These calculated values have been blurred a little, so none is exact

| crystal | space group | case | functional | remark | result |
|---|---|---|---|---|---|
| wurtzite GaN | P63mc, #186 | (Sc_Ga + Sn_Ga) complex | approximate HSE06 | - | binding energy Eb for Sc_Ga^× + Sn_Ga^• ⇌ (Sc_Ga-Sn_Ga)^• (> 0 is attractive) 0.14 eV |
| 4H-SiC | - | (Cl_C + P_Si) complex | approximate HSE06 | - | binding energy Eb for Cl_C′ + P_Si^• ⇌ (Cl_C-P_Si)^× (> 0 is attractive) 1.38 eV |
| diamond cubic Si | Fd-3m, #227 | (C_Si + Cu_i) complex | approximate HSE06 | the host may rearrange around C_Si–Cu_i(-1) | binding energy Eb for C_Si^× + Cu_i^× + e⁻ ⇌ (C_Si-Cu_i)′ (> 0 is attractive) 0.07 eV |
| 2H-MoS2 | P63/mmc | P on S's site next to P on S's site | approximate HSE06 | P_S–P_S(0) has its parts in two layers | binding energy Eb for neutral defects (> 0 is attractive) 0.65 eV |
| cubic BN | - | (Be_B + V_N) complex | approximate HSE06 | - | trap level Et − Ev (+/2+) 0.83 eV |
| 2H-WS2 | P63/mmc | N on S's site next to a vacancy of W | approximate HSE06 | - | trap depth Ec − Et (2−/−) 0.87 eV |
| diamond-cubic Ge | Fd-3m, #227 | (B_Ge + V_Ge) complex | approximate HSE06 | - | binding energy Eb for B_Ge′ + V_Ge′ ⇌ (B_Ge-V_Ge)′′ (> 0 is attractive) -0.09 eV |
| rock-salt MgO | - | Fe_i diffusion, neutral, unpaired electrons: 2 | approximate r2SCAN | - | three-dimensional migration energy 0.07 eV |
| quartz (SiO2) | P3221, #154 | (As_Si + Hf_Si) complex | approximate HSE06 | - | binding energy Eb for EF at the VBM (> 0 is attractive) 0.28 eV |
| fluorite-type CaF2 | - | Be_i diffusion, +2 charge state | approximate r2SCAN | - | three-dimensional migration energy 1.32 eV |
| HfSiO4 | I41/amd | Ti on Hf's site next to interstitial H | approximate HSE06 | - | binding energy Eb for neutral defects (> 0 is attractive) 2.97 eV |
| HfO2 | Pca21, #29 | (F_O + N_O) complex | approximate HSE06 | F_O–N_O(+5) may not be converged | trap level Et − Ev (4+/5+) 1.22 eV |
| alpha-Al2O3 | R-3c, #167 | (C_O + La_Al) complex | approximate HSE06 | C_O–La_Al(-2) has rearranged away from the named sites | trap level Et − Ev (2−/−) 5.15 eV |
| bixbyite Sc2O3 | - | Co_i diffusion, +1 charge state, unpaired electrons: 2 | approximate HSE06 | - | three-dimensional migration energy 1.61 eV |
| rutile GeO2 | - | (As_Ge + As_Ge) complex | approximate HSE06 | - | binding energy Eb for As_Ge′ + As_Ge^• ⇌ (As_Ge-As_Ge)^× (> 0 is attractive) 0.85 eV |
| GaP | F-43m | C migration by the interstitial mechanism, zinc-blende, charge 0 | approximate HSE06 | - | three-dimensional migration energy 1.22 eV |